# Learned estimates of DFT results

Within ML-DFT-r2SCAN, MgSc2SiO6 (P21/c) is found to have a hole mass of 2.85 m_e.
HfAuGa (F-43m) was studied in ML-DFT-r2SCAN, where its hole mass equals 0.84 m_e.
C$_6$H$_{12}$F$_6$N$_2$OSi (P2$_1$) was studied in ML-r2SCAN+rVV10, where its hole mass equals 10.4 m_e.
Within ML-r2SCAN, averaged at 300 K, over all directions, titanium sesquisulfate (P$\bar{1}$) is found to have a mean hole mass of 19.6 mₑ.
Within ML-r2SCAN+U, Sr3TaCoSbO9 (C2/m) is found to have a hole mass of 4.9 m_e.
AuIn$_2$GaO$_5$ (P$\bar{1}$) was studied in ML-DFT-r2SCAN, where its hole mass equals 1.37 m_e.
Within ML-DFT-r2SCAN, SrLiAuSO (Pmn2$_1$) is found to have a hole mass of 0.96 m_e.
TlInAg4Hg2Cl12 (P21) was studied in ML-r2SCAN+U+rVV10, where its hole mass equals 2.75 m_e.
Within ML-DFT-r2SCAN, Ra$_2$YCu$_3$O$_6$ (P6$_3$/mmc) is found to have a hole mass of 4.6 m_e.
Within ML-r2SCAN+rVV10, lithium hexafluorostannate (P$\bar{3}$1m) is found to have a hole mass of 7.0 m_e.
CsK2RbGeS4 (P-4m2) was studied in ML-r2SCAN+rVV10, where its hole mass equals 2.87 m_e.
Within ML-r2SCAN, without spin-orbit coupling, averaged at 300 K, over all directions, K$_6$Mg$_2$Re$_2$BrN$_7$ (P2$_1$/c) is found to have a mean hole mass of 9.4 mₑ.